compound; case; theory; heat of solution from its element [eV]
W; dilute Ga solute; ML-DFT-r2SCAN; 0.75